# Neural-network predictions (not calculations)

* cubic elemental gallium (Ga) (Fd-3m, #227), dilute Ru impurity: ML-DFT-r2SCAN solution enthalpy referenced to the pure solute element -0.24 eV